Formula, Theory, Free energy of solute segregation to grain boundaries [eV]
Al host with H solute at T = 450 K, ML-DFT (r2SCAN), -0.21
silicon in hexagonal close-packed cobalt at 600 K, ML-DFT (r2SCAN), -0.26